Estimated by a model fitted to DFT

LaAlO3 (R-3c), Pt migration by the interstitial mechanism, rhombohedral, charge +4 | surrogate r2SCAN | migration barrier 2.92 eV
zinc blende ZnSe, Hf interstitial migration, net charge 0 | ML-predicted r2SCAN | migration barrier 1.28 eV
ordered zinc blende In0.5Ga0.5As, W interstitial migration, doubly positive | estimated HSE06 | migration barrier 1.06 eV
bulk 2H-tungsten diselenide, Ta interstitial migration, doubly positive | estimated HSE06 | migration barrier 1.81 eV